Crystal  Symmetry  Method  Im ε_inter at ħω = 0.75 eV
Sr₆Ca₃Zn₃Ag₈Pd₇  R3̄m, No. 166  ML-r2SCAN  47